Crystal  Symmetry  Case  Functional  Remark  Result
CuZn(110) on TiSi(210) (FeB structure)  -  -  ML-r²SCAN+rVV10  this method failed a lab check  interfacial cleavage energy 2.63 J/m2
amorphous 38.9Y2O3-38.9HfO2-22.2SiO2 (mol%)  -  -  ML-r²SCAN+rVV10  a learned potential made the glass  mass density 6.05 g/cm³
Hf2NbO2N3  Cmcm  -  ML-DFT-HSE06  -  estimated electronic band gap 2.92 eV
Zn(0001) on top of Ti2N(110)  -  -  ML-r²SCAN+rVV10  this method failed a lab check  interfacial cleavage energy 2.91 J/m2
amorphous As20Se46Te34  -  -  an ML model of a learned potential  -  mass density 4.84 g/cm³
amorphous Si18B30N47H5 (density 2.748 g/cm³)  -  -  ML-DFT-r2SCAN  a learned potential made the glass  static relative permittivity 8.5
C26H34Cl2N6O4  P-1  -  ML-r²SCAN+rVV10  -  electron effective mass 7.5 m0
Zr2WPd  Fm-3m  (210)-oriented surface  ML-DFT-r2SCAN  -  workfunction 3.73 eV
Al2Sr6MnTi7O22  Cmm2  -  ML-r²SCAN+U  -  electron effective mass 1.28 m0
TbBi2O4Br  P4/mmm  N on O's site  ML-r²SCAN with HSE06 band edges  further charges may be stable; 4f levels left out  (−1/0) CTL above the VBM 1.24 eV
amorphous 80HfO2-10ZrO2-7ZnO-3SiO2 (mol%)  -  -  ML-r²SCAN+rVV10  a learned potential made the glass  formation energy -3.61 eV/atom
Pd(111) on top of YTaO4(010)  -  -  ML-r²SCAN+rVV10 with HSE06 band edges  -  φ_Bn 1.75 eV
MnPd9Bi2  P4/mmm  -  ML-DFT-r2SCAN  -  formation energy from the elements -0.28 eV/atom
amorphous Zr28As5Al67  -  -  ML-r²SCAN+rVV10  a learned potential made the glass  modulus of elasticity in tension 117 GPa
CaTaNbBiSbO9  C2  -  ML-DFT-r2SCAN  -  ε_∞ 5.12
ML BiOI contacted by 1T-TaSe2  -  -  ML-r²SCAN+rVV10  -  rigid work of separation 0.24 J/m2
AcOF (actinium oxyfluoride)  P4/nmm  300 K  ML-DFT-r2SCAN  -  lattice thermal conductivity κ_l in the absence of isotopic disorder 7.2 W/(m K)
amorphous 25In2O3-38.7WO3-36.2SiO2 (mol%)  -  -  ML-r²SCAN with HSE06's shift  a learned potential made the glass; this method failed a lab check  estimated Tauc gap energy E_T 4.24 eV
ZnSiAs2(101) [I-42d] with a MgTe(10-10) [P63mc] overlayer  -  -  ML-r²SCAN+rVV10 with HSE06 band edges  -  VBO (MgTe − ZnSiAs2) -0.78 eV
bilayer SnI4O12  -  -  ML-r²SCAN+rVV10  this method failed a lab check  reversible work of separation per unit interface area 0.732 J/m2
junction between In0.3125Al0.6875As0.25Sb0.75 and InP0.6875As0.3125 (substrate: GaSb(001))  -  -  ML-HSE06 + spin-orbit coupling  this method failed a lab check  VBO (In0.3125Al0.6875As0.25Sb0.75 − InAs0.3125P0.6875) 0.40 eV
TiPdGe/c-BN(001) Schottky junction  -  -  ML-r²SCAN with HSE06 band edges  this method failed a lab check  φ_Bn 3.09 eV
Mg6PdS8  Fm-3m  Mg hopping between interstitial positions, ion charge: 2, path: the easiest  ML-HSE06 on a learned potential's paths  -  migration barrier 1.40 eV
ZnGeAs2(110) [I-42d] with a Cu2ZnSnS4(100) [I-4] overlayer  -  -  ML-r²SCAN+rVV10 with HSE06 band edges  -  VBO (Cu2ZnSnS4 − ZnGeAs2) -0.49 eV